Surrogate-model predictions

P6/mmm LaCu2(10-10) on P6/mmm YSi2(10-11)
functional: ML-estimated r²SCAN+rVV10
work of separation W_sep: 2.4 J/m^2

Pm-3m YPt3(100)/Fm-3m BaSe(100) stack
functional: ML-estimated r²SCAN+rVV10
remark: this method failed a lab check: work of separation
work of separation W_sep: 1.4 J/m^2

R-3m PtTe(0001)/F-43m GaAs(111)B stack
functional: ML-estimated r²SCAN+rVV10
remark: this method failed a lab check: work of separation
work of separation W_sep: 0.5 J/m^2

Fd-3m Ge(110) on I4mm BaSrTi2O6(100) [perovskite (110)]
functional: ML-estimated r²SCAN+rVV10
work of separation W_sep: 1.2 J/m^2

Pnma Cr3C2(101)/P6_3/mmc PtSb(10-10) stack
functional: ML-estimated r²SCAN+rVV10
work of separation W_sep: 2 J/m^2

P6_3/mmc Cr2AlC(10-10)/Im-3m Fe(110) stack
functional: ML-estimated r²SCAN+rVV10
work of separation W_sep: 3.2 J/m^2

P-62m Pd2Si(10-10)/Cmcm SnSe(010) stack
functional: ML-estimated r²SCAN+rVV10
remark: this method failed a lab check: work of separation
work of separation W_sep: 1.2 J/m^2

P-6m2 WN(10-12)/P6_3/mmc NiSb(10-11) stack
functional: ML-estimated r²SCAN+rVV10
work of separation W_sep: 3.4 J/m^2